Estimated by a model fitted to DFT

Pd₇Se₄(010) [P2₁2₁2] grown on Hf₃Si₂(100) [P4/mbm] by ML-predicted r2SCAN+rVV10 → ideal work of separation 4.04 J/m²
TaS₃(102̄) [P2₁/m] grown on SrSn(010) [Cmcm] by ML-predicted r2SCAN+rVV10 → ideal work of separation 0.76 J/m²
Cmcm FeAl6(001) on Im-3m Nb(100) by ML-predicted r2SCAN+rVV10 → ideal work of separation 4 J/m²
Ba₂PbO₄(112) [I4/mmm] grown on AgCu₂PS₄(010) [Pmn2₁] by ML-predicted r2SCAN+rVV10 → ideal work of separation 0.74 J/m²